TaZn3PO8 in P2_12_12 (at 300 kelvin) was studied in ML-r²SCAN, where its isotopically pure lattice thermal conductivity equals 2.13 W/m·K.
Within ML-r²SCAN, LaThCu2Te4 in Cm is found to have a directionally averaged lattice thermal conductivity κ_l at room temperature for a monoisotopic composition (Peierls–Boltzmann equation, r2SCAN) of 1.20 W/m·K.
Within ML-r²SCAN, LiMg4CrF12 in P2_12_12 (at 300 kelvin) is found to have an isotopically pure lattice thermal conductivity of 5.4 W/m·K.
CsBaHf6N9 in P1 (at 300 kelvin) was studied in ML-r²SCAN, where its isotopically pure lattice thermal conductivity equals 4.5 W/m·K.
Within ML-r²SCAN, AlGe8Sb in Imm2 (at 300 K) is found to have an isotopically pure lattice thermal conductivity of 31.5 W/m·K.
Li2BaGeS4 in I-42m was studied in ML-r²SCAN, where its directionally averaged lattice thermal conductivity κ_l at room temperature for a monoisotopic composition (Peierls–Boltzmann equation, r2SCAN) equals 3.4 W/m·K.
MnSe in P42/m was studied in ML-r²SCAN, where its directionally averaged lattice thermal conductivity κ_l at room temperature for a monoisotopic composition (Peierls–Boltzmann equation, r2SCAN) equals 3.6 W/m·K.
P2O5 in P2_1 (at 300 kelvin) was studied in ML-r²SCAN, where its isotopically pure lattice thermal conductivity equals 4.4 W/m·K.
MgZn4Cu2SiTe4S4 in Cm (at 300 K) was studied in ML-r²SCAN, where its isotopically pure lattice thermal conductivity equals 5.1 W/m·K.
Ba11Bi6O3 in I4/mcm (at 300 kelvin) was studied in ML-r²SCAN, where its isotopically pure lattice thermal conductivity equals 0.60 W/m·K.
Ca3SrFe2(CO3)6 in P-1 (at 300 kelvin) was studied in ML-r²SCAN+U, where its isotopically pure lattice thermal conductivity equals 2.28 W/m·K.
MgHg2SiS4 in I-42m (at 300 kelvin) was studied in ML-r²SCAN+rVV10, where its isotopically pure lattice thermal conductivity equals 0.74 W/m·K.